Estimated by a model fitted to DFT

Pm-3m Ni3Ge(111) on Pm-3m HoRh(111) was studied in ML-estimated r2SCAN+rVV10, where its separation work equals 3.48 J/m2.

Within ML-estimated r2SCAN+rVV10, I41md TaP(001) on Fm-3m KCl(100) (remark: this method failed a lab check: work of separation) is found to have a separation work of 0.62 J/m2.